Surrogate-model predictions

W at a site normally held by Al paired with an interstitial N atom at nearest-neighbour distance in wurtzite AlN was studied in estimated HSE06 (remark: shallow levels aren't counted), where its depth of the +3/+2 level below the CBM equals 5.58 eV.

An interstitial Li atom adjacent to an extra F atom between lattice sites in monoclinic HfO2 was studied in estimated HSE06, where its binding energy of the pair in charge state 0 equals 0.67 eV.